{"compound": "F₆KRb₂Tl", "space_group": "No. 12", "method": "ML-hybrid DFT (HSE06)", "predicted energy gap [eV]": 5.7}
{"compound": "platinum diarsenide", "space_group": "No. 205", "system": "As monovacancy", "method": "ML-DD-RSH-CAM", "remark": "further charges may be stable", "(0/-1) defect level above the top of the valence band [eV]": 0.4}
{"compound": "Sc₈SiTe₃", "space_group": "No. 6", "method": "ML-DFT (r2SCAN)", "shear modulus of elasticity [GPa]": 44}
{"compound": "Tl2WO3(TeO3)", "space_group": "P213", "method": "ML-DFT (r2SCAN)", "E_form [eV/atom]": -1.5}
{"compound": "BiOCl monolayer in contact with CoSi₂(110)", "method": "ML-r2SCAN+rVV10", "rigid work of separation [J/m2]": 0.3}
{"compound": "melt-quenched amorphous Si₀.₄₇C₀.₂₇N₀.₂₆ (ρ = 2.234 g/cm³)", "method": "ML-r2SCAN+rVV10", "remark": "a learned potential made the glass", "formation energy relative to the pure elements [eV/atom]": -0.1}
{"compound": "MnTaZn (331) surface", "space_group": "No. 216", "method": "ML-DFT (r2SCAN)", "surface formation energy [J/m2]": 2.3}
{"compound": "WZr₉", "space_group": "No. 83", "method": "ML-DFT (r2SCAN)", "resistivity ρ at 300 K [μΩ·cm]": 84}
{"compound": "Fe₂Mo₂Ta (110) surface", "space_group": "No. 127", "method": "ML-BEEF-vdW, on RPBE's structures", "H adsorption energy (BEEF-vdW) [eV]": -0.8}
{"compound": "Nd2Mo2O9", "space_group": "P1", "system": "(100) surface", "method": "ML-DFT (r2SCAN)", "surface formation energy [J/m2]": 0.6}
{"compound": "La₄Mn₃O₁₂", "space_group": "No. 14", "system": "La/Mn site exchange, charge: 0", "method": "ML-DFT (r2SCAN)", "formation energy of a pair of neighbouring anti-site defects [eV]": 4.6}
{"compound": "TiB/AlGaN₂(000-1) contact", "method": "ML-DFT (r2SCAN)", "interface energy per unit area [J/m2]": -0.2}
{"compound": "BC₄Re₆ScTc₂", "space_group": "No. 129", "method": "ML-DFT (r2SCAN)", "predicted energy gap [eV]": 0.0}
{"compound": "monolayer SnS2 on Zn(0001)", "method": "ML-r2SCAN+rVV10 with HSE06 band edges", "remark": "this method failed a lab check", "n-SBH [eV]": 0.2}
{"compound": "Ca₄Mg₂Mn₃O₃₀Pt₃Si₆", "space_group": "No. 81", "method": "ML-DFT (r2SCAN)", "compression modulus [GPa]": 131}
{"compound": "Ni₄O₉Ta₂ (10-1) surface", "space_group": "No. 15", "method": "ML-DFT (r2SCAN)", "surface formation energy [J/m2]": 1.2}
{"compound": "Rh₁₉Ru₈Ta", "space_group": "No. 156", "method": "ML-DFT (r2SCAN)", "E_form [eV/atom]": -0.1}
{"compound": "ordered In₀.₂₅Ga₀.₇₅AsO₃", "space_group": "No. 15", "method": "ML-r2SCAN+rVV10, averaged at 300 K", "direction-averaged hole mass [m₀]": 5}
{"compound": "monolayer PtS2 on Zn(10-10)", "method": "ML-r2SCAN+rVV10 with HSE06 band edges", "remark": "this method failed a lab check", "n-SBH [eV]": 0.8}
{"compound": "amorphous Se70Pd30 oxynitride with 55% N", "method": "ML-r2SCAN with HSE06's shift", "remark": "a learned potential made the glass; this method failed a lab check", "predicted Tauc optical gap [eV]": 2.6}
{"compound": "melt-quenched amorphous Al₀.₅₃B₀.₃₃La₀.₁₄OxNy (N/(N+O) = 0.45)", "method": "ML-r2SCAN+rVV10", "remark": "a learned potential made the glass", "formation energy relative to the pure elements [eV/atom]": -2.2}
{"compound": "Zr2GeSi", "space_group": "P21/m", "method": "ML-DFT (r2SCAN)", "average linear thermal expansion coefficient at 300 K [ppm/K]": 8}
{"compound": "Ni(001) on RuB2(210) (ruthenium diboride structure)", "method": "ML-r2SCAN+rVV10", "remark": "this method failed a lab check", "work of separation [J/m2]": 4.1}
{"compound": "FMn₃O₁₂Sr₅ (10-11) surface", "space_group": "No. 176", "system": "from the bulk band edges", "method": "ML-hybrid DFT (HSE06)", "ionisation energy [eV]": 6.1}
{"compound": "GeLa₂S₅ (10-1) surface", "space_group": "No. 12", "method": "an ML model of the study of adsorption in HSE06+D4 (starting from r2SCAN+rVV10's structures)", "energy of adsorption of CO from the D4-corrected HSE06 hybrid functional [eV]": -0.4}
{"compound": "ordered GaAs₀.₇₅Sb₀.₂₅", "space_group": "No. 215", "system": "As/Ga site exchange, charge: 0", "method": "ML-DFT (r2SCAN)", "formation energy of a pair of neighbouring anti-site defects [eV]": 2.9}
{"compound": "Cl₄N₁₂RuTa₇", "space_group": "No. 65", "method": "ML-hybrid DFT (HSE06)", "predicted energy gap [eV]": 0.5}
{"compound": "MoS₂ monolayer in contact with As(01-12)", "method": "ML-r2SCAN+rVV10", "rigid work of separation [J/m2]": 0.4}
{"compound": "ordered In₀.₂₅Ga₁.₇₅O₃", "space_group": "No. 2", "system": "absolute temperature 300 K", "method": "ML-DFT (r2SCAN)", "κ_lat without phonon-isotope scattering [W/m-K]": 11}
{"compound": "Ce2HfSe5", "space_group": "Pnma", "system": "(010) surface", "method": "ML-DFT (r2SCAN)", "ionisation energy [eV]": 4.7}
{"compound": "Se₄SiSr₂", "space_group": "No. 11", "method": "ML-r2SCAN+rVV10", "valence-band hole effective mass [m₀]": 0.7}
{"compound": "two-layer CaCl₂", "method": "ML-r2SCAN+rVV10", "remark": "this method failed a lab check", "work of separation [J/m2]": 0.19}